(001) ordered K0.5Na2.5Se4 surface (space group No. 71) by ML-r2SCAN+rVV10 -> E_vac − E_VBM 3.59 eV
K2NpCl4F2 (space group No. 12) by ML-r2SCAN+U -> formation energy from the elements -2.69 eV/atom
TiNb2W2C5 (space group No. 166), neutral point defect V_C, C-rich by ML-r2SCAN meta-GGA -> ΔEf -0.32 eV
indium orthoarsenate (InAsO4) (space group No. 141), point defect V_In, in the growth that favours it most by ML-r2SCAN with HSE06 band edges (remark: further charges may be stable) -> formation energy ΔEf with the Fermi level at the center of the bandgap 6.41 eV